Estimated by a model fitted to DFT

Within ML-predicted r2SCAN+rVV10, CdI2-type PdTe2(0001) deposited on hexagonal LiPd(0001) is found to have a work of separation (WoS) of 2.03 J m⁻².
P63/mmc AuSn(10-11) on Im-3m Na(110) was studied in ML-predicted r2SCAN+rVV10, where its work of separation (WoS) equals 1.55 J m⁻².
Within ML-predicted r2SCAN+rVV10, orthorhombic LaScO3(001) deposited on orthorhombic KO(110) is found to have a work of separation (WoS) of 0.81 J m⁻².
Within ML-predicted r2SCAN+rVV10, cubic YZn(100) deposited on body-centered cubic Ra(110) is found to have a work of separation (WoS) of 1.42 J m⁻².
Within ML-predicted r2SCAN+rVV10, orthorhombic Zr2Se(110) deposited on cubic C(110) (remark: this method failed a lab check: work of separation) is found to have a work of separation (WoS) of 3.99 J m⁻².
hexagonal YGa2(0001) deposited on SiO2(101) (P41212) was studied in ML-predicted r2SCAN+rVV10 (remark: this method failed a lab check: work of separation), where its work of separation (WoS) equals 2.99 J m⁻².
R-3 YI3(0001) on F-43m ZnS(111)B was studied in ML-predicted r2SCAN+rVV10, where its work of separation (WoS) equals 0.26 J m⁻².
Pnma Pt3Ge2(100) on C2/c Nb2O5(111) was studied in ML-predicted r2SCAN+rVV10 (remark: this method failed a lab check: work of separation), where its work of separation (WoS) equals 1.02 J m⁻².
Within ML-predicted r2SCAN+rVV10, CrSi2-type TaGe2(0001) deposited on rhombohedral NaNO3(0001) (remark: this method failed a lab check: work of separation) is found to have a work of separation (WoS) of 1.83 J m⁻².
cubic YPt3(100) deposited on layered hexagonal MgMoN2(10-12) was studied in ML-predicted r2SCAN+rVV10 (remark: this method failed a lab check: work of separation), where its work of separation (WoS) equals 2.89 J m⁻².
half-Heusler TaRuSb(110) deposited on orthorhombic MoO3(100) was studied in ML-predicted r2SCAN+rVV10, where its work of separation (WoS) equals 2.03 J m⁻².
Within ML-predicted r2SCAN+rVV10, a Fe(110)/ZnAl2O4(001) stack (remark: this method failed a lab check: a work of adhesion's change between two substrates) is found to have an interfacial cleavage energy of 1.35 J m⁻².
Within ML-predicted r2SCAN+rVV10, Pm-3m ScPd3(110) on P63/mmc Tm(10-10) is found to have a work of separation (WoS) of 4.02 J m⁻².
Within ML-predicted r2SCAN+rVV10, Pm-3m PdCu3(110) on I4/mcm CuAl2(101) is found to have a work of separation (WoS) of 3.5 J m⁻².
Within ML-predicted r2SCAN+rVV10, hexagonal Na3As(0001) deposited on cubic GaN(110) is found to have a work of separation (WoS) of 1.21 J m⁻².
trigonal CaMg2As2(0001) deposited on hexagonal ZnS(0001)A [4H polytype] was studied in ML-predicted r2SCAN+rVV10, where its work of separation (WoS) equals 0.49 J m⁻².
an Al(001)/LiYF4(101) stack was studied in ML-predicted r2SCAN+rVV10 (remark: this method failed a lab check: a work of adhesion's change between two substrates), where its interfacial cleavage energy equals 0.38 J m⁻².
Within ML-predicted r2SCAN+rVV10, orthorhombic V2MoO8(010) deposited on monoclinic As2Te3(001) is found to have a work of separation (WoS) of 0.65 J m⁻².
Within ML-predicted r2SCAN+rVV10, R-3m B6P(01-12) on Pna21 MgSiN2(120) is found to have a work of separation (WoS) of 3.1 J m⁻².
La(001) on Sn-ended Zr2SnC(0001) (211 MAX structure) was studied in ML-predicted r2SCAN+rVV10 (remark: this method has passed no lab check, and failed one on pairs that react), where its interfacial cleavage energy equals 2.7 J m⁻².
Within ML-predicted r2SCAN+rVV10, hexagonal Nb3Se4(10-10) deposited on orthorhombic Sb2Se3(100) (remark: this method failed a lab check: work of separation) is found to have a work of separation (WoS) of 0.86 J m⁻².
Within ML-predicted r2SCAN+rVV10, hexagonal Ru(0001) deposited on orthorhombic GdAlO3(110) (remark: this method failed a lab check: work of separation) is found to have a work of separation (WoS) of 1.39 J m⁻².
Within ML-predicted r2SCAN+rVV10, Fm-3m Al(111) on Aem2 Ta3S2(010) is found to have a work of separation (WoS) of 0.5 J m⁻².
Within ML-predicted r2SCAN+rVV10, cubic LaNi2(111) deposited on rhombohedral Bi(01-15) is found to have a work of separation (WoS) of 1.68 J m⁻².
Pm-3m NbRh3(110) on I-42d CaGeN2(110) was studied in ML-predicted r2SCAN+rVV10 (remark: this method failed a lab check: work of separation), where its work of separation (WoS) equals 3.03 J m⁻².
Fd-3m LiGa(110) on P4/nmm LaOF(001) was studied in ML-predicted r2SCAN+rVV10 (remark: this method failed a lab check: work of separation), where its work of separation (WoS) equals 0.93 J m⁻².
Within ML-predicted r2SCAN+rVV10, cubic ThN(100) deposited on orthorhombic IrGe(001) is found to have a work of separation (WoS) of 2.71 J m⁻².
Within ML-predicted r2SCAN+rVV10, P63/mmc Hf(10-11) on P63/mmc Ta2AlC(0001) is found to have a work of separation (WoS) of 4.59 J m⁻².
orthorhombic PtGe(011) deposited on face-centered cubic Pt(100) was studied in ML-predicted r2SCAN+rVV10, where its work of separation (WoS) equals 3.47 J m⁻².
Within ML-predicted r2SCAN+rVV10, a Hf(0001)/YF3(111) stack (remark: this method failed a lab check: a work of adhesion's change between two substrates) is found to have an interfacial cleavage energy of 1.3 J m⁻².
Fm-3m Cs2TeBr6(100) on I4/mmm Ba2ZrS4(001) was studied in ML-predicted r2SCAN+rVV10, where its work of separation (WoS) equals 0.16 J m⁻².
tetragonal PbClF(001) deposited on cubic ZnAl2O4(100) was studied in ML-predicted r2SCAN+rVV10, where its work of separation (WoS) equals 1.09 J m⁻².